Nb$_{2}$CS$_{2}$ in bilayer form
functional: ML-r²SCAN+rVV10
remark: this method failed a lab check
work of adhesion (W$_{ad}$): 0.384 J/m^2

AlSiTe$_{3}$ (R-3)
functional: ML-r²SCAN
static dielectric constant κ: 13.4

NaTaO$_{3}$/K$_{0.5}$Ag$_{0.5}$NbO$_{3}$ heterojunction, pseudomorphic on SrTiO$_{3}$(001)
functional: an ML model of a dielectric-dependent hybrid + SOC
remark: this method failed a lab check
barrier height for holes going from the first layer to the second layer: -0.85 eV

Ga$_{5}$Cu$_{3}$Au$_{2}$I$_{12}$Cl$_{8}$ (C2/m)
functional: ML-DD-r²SCANH with spin-orbit coupling
estimated energy gap: 3.33 eV

Pd$_{3}$Sn/diamond(001) interface
functional: ML-r²SCAN with HSE06 band edges
remark: this method failed a lab check
n-type barrier height: 4.38 eV

AlAs/Al$_{0.4375}$Ga$_{0.5625}$As$_{0.8125}$Sb$_{0.1875}$ heterojunction, pseudomorphic on GaAs(110)
functional: ML-HSE06 + SOC
remark: this method failed a lab check
barrier height for electrons going from the first layer to the second layer: 0.19 eV

film of PdAs$_{2}$(110) [Pa-3] on HfS$_{2}$(0001) [P-3m1]
functional: ML-r²SCAN+rVV10
remark: this method failed a lab check
ideal work of separation (W$_{sep}$): 0.32 J/m^2

NdYSc$_{2}$O$_{6}$ (Pmc2$_{1}$)
functional: ML-r²SCAN
remark: 4f levels left out
estimated energy gap: 4.94 eV

MgF$_{2}$(101) [P4$_{2}$/mnm]/Cu$_{2}$HgSiS$_{4}$(110) [Pmn2$_{1}$] interface
functional: ML-r²SCAN+rVV10 with HSE06 band edges
barrier height for holes going from the film to the substrate: -4.99 eV

CoWO3(BO3) (P63cm)
functional: ML-HSE06
estimated energy gap: 3.28 eV

non-crystalline B$_{2}$O$_{3}$-Al$_{2}$O$_{3}$ (47 mol% Al$_{2}$O$_{3}$, balance B$_{2}$O$_{3}$)
functional: ML-r²SCAN with HSE06's shift
remark: a learned potential made the glass; this method failed a lab check
estimated Tauc gap: 6.80 eV

SrBa$_{2}$O$_{3}$ (Immm), neutral V$_\text{O}$ defect, O-rich
functional: ML-r²SCAN+rVV10
E$_{form}$: 6.28 eV

MgNi2O4 (P-1)
functional: ML-HSE06
estimated energy gap: 1.93 eV

non-crystalline MgO-doped HfO$_{2}$ (21 mol% MgO)
functional: ML-r²SCAN+rVV10
remark: a learned potential made the glass
energy of formation ΔE$_{f}$: -3.61 eV/atom

film of Pt(001) on ZnWO$_{4}$(010)
functional: ML-r²SCAN+rVV10 with HSE06 band edges
n-type barrier height: 1.19 eV

Cs4Ta3Si4O17 (C2/m)
functional: ML-r²SCAN
ΔH$_{f}$: -2.90 eV/atom